Estimated by a model fitted to DFT

[ML-estimated r²SCAN+rVV10] film of TiSi(210) on Fe2B(101): work of separation per unit area = 3.55 J/m^2